Estimated by a model fitted to DFT

surrogate r2SCAN+rVV10 gives Zr(0001) on In2O3(01−12) (corundum structure) (remark: this method failed a lab check: a work of adhesion's change between two substrates) a work of separation of 4.64 J/m².
surrogate r2SCAN+rVV10 predicts that the Ir(111)–HfN(001) interface (remark: this method has passed no lab check, and failed one on pairs that react) has a work of separation of 4.35 J/m².